Estimates for ideal, clean interfaces

ML-r2SCAN+rVV10 predicts that L12 ThRh3 (111) on top of hexagonal Ti (0001) has a separation work of 5.02 J m-2.
ML-r2SCAN+rVV10 gives rock-salt InTe (110) on top of cubic TiN (100) a separation work of 0.89 J m-2.
ML-r2SCAN+rVV10 gives tetragonal TiAl (001) on top of hexagonal TaSi2 (10-10) a separation work of 4.37 J m-2.
ML-r2SCAN+rVV10 gives trigonal La2O2S (0001) on top of hexagonal CdS (10-10) a separation work of 0.88 J m-2.
ML-r2SCAN+rVV10 predicts that hexagonal NiAs (10-10) on top of rhombohedral MoB2 (01-12) has a separation work of 2.32 J m-2.
ML-r2SCAN+rVV10 predicts that CsCl-type YbIn (111) on top of rhombohedral Ti2O3 (11-20) has a separation work of 1.73 J m-2.
ML-r2SCAN+rVV10 predicts that Ca (001) bonded to LaScO3 (010) (remark: this method failed a lab check: a work of adhesion's change between two substrates) has an ideal work of separation (W_sep) of 1.72 J m-2.
ML-r2SCAN+rVV10 predicts that hexagonal Cd (10-10) on top of L12 Ni3Si (110) has a separation work of 3.14 J m-2.
ML-r2SCAN+rVV10 gives Pnma ThSe2(101) on Fm-3m NaBr(100) a separation work of 0.17 J m-2.
ML-r2SCAN+rVV10 predicts that tetragonal YSi2 (103) on top of rhombohedral NiS (10-11) has a separation work of 1.79 J m-2.
ML-r2SCAN+rVV10 gives tetragonal YB4 (001) on top of cubic SrO (100) (remark: this method failed a lab check: work of separation) a separation work of 2.73 J m-2.
ML-r2SCAN+rVV10 gives tetragonal NbAs (001) on top of cubic TiIr3 (100) a separation work of 5.49 J m-2.
ML-r2SCAN+rVV10 gives spinel ZnCr2O4 (100) on top of cubic CoCr2O4 (100) a separation work of 4.68 J m-2.
ML-r2SCAN+rVV10 predicts that Im-3m W(110) on Fm-3m HfB12(111) has a separation work of 6.66 J m-2.
ML-r2SCAN+rVV10 gives cubic SrHg (100) on top of tetragonal BaTe3 (001) (remark: this method failed a lab check: work of separation) a separation work of 2.24 J m-2.
ML-r2SCAN+rVV10 gives Pm-3m HoHg(111) on Im-3m Cs(110) a separation work of 0.8 J m-2.